Estimated by a model fitted to DFT

surrogate HSE06 run on cubic BN, complex of an extra O atom between lattice sites and Ba at a site normally held by B at nearest-neighbour separation (remark: shallow levels aren't counted) finished: ε(0/-1) measured down from the conduction band edge = 3.34 eV
estimated HSE06 run on α-quartz SiO2, nearest-neighbour pair of interstitial Cr and the Sn_Si substitutional defect (remark: shallow levels aren't counted) finished: transition level below conduction band (-1/-2) = 0.3 eV